Surrogate-model predictions

formula	theory	remark	work of separation [J/m²]
V(110) on Ta-terminated TaN(10−12) (tungsten carbide type)	surrogate r2SCAN+rVV10	this method has passed no lab check, and failed one on pairs that react	4.3
hexagonal WN(0001)/rhombohedral TlErS2(0001) junction	surrogate r2SCAN+rVV10	this method failed a lab check: work of separation	1.2
Ag(001) on V-terminated A15-structured V3Si(111)	surrogate r2SCAN+rVV10	this method has passed no lab check, and failed one on pairs that react	2.7
Sr(111) on Y-terminated aluminium diboride-structured YB2(0001)	surrogate r2SCAN+rVV10	this method has passed no lab check, and failed one on pairs that react	1.1
Pm-3m HoHg(100) on P4/mmm MnPt(001)	surrogate r2SCAN+rVV10	-	3.2
I4/mcm CoSn2(101) on Cmcm MgTi2O5(110)	surrogate r2SCAN+rVV10	this method failed a lab check: work of separation	0.4
Ia-3 Dy2O3(110) on Ia-3 Y2O3(110)	surrogate r2SCAN+rVV10	-	2.8
Pnnm NiSb2(010) on I4/mmm MoSi2(101)	surrogate r2SCAN+rVV10	-	1.8
hexagonal ZrB2(10-11)/orthorhombic CaCl2(110) junction	surrogate r2SCAN+rVV10	this method failed a lab check: work of separation	0.8
cubic Ca3SnO(110)/rhombohedral BaTiO3(11-20) junction	surrogate r2SCAN+rVV10	-	1
Ga(010) on SiO2(101) (α-cristobalite type)	surrogate r2SCAN+rVV10	this method failed a lab check: a work of adhesion's change between two substrates	0.2
cubic NbO(100)/tetragonal Ag2BaGeS4(001) junction	surrogate r2SCAN+rVV10	this method failed a lab check: work of separation	2.4
Im-3m Na(100) on I4/mmm NbGa3(112)	surrogate r2SCAN+rVV10	-	1.1
CsCl-type LiTl(100)/tetragonal TiAl3(101) junction	surrogate r2SCAN+rVV10	-	1.9
P-6m2 MoC(10-10) on Cmcm Sr3Sn2O7(100)	surrogate r2SCAN+rVV10	this method failed a lab check: work of separation	0.7
C2/m Pt3Si(10-1) on Pm-3m Na3OCl(110)	surrogate r2SCAN+rVV10	this method failed a lab check: work of separation	1.6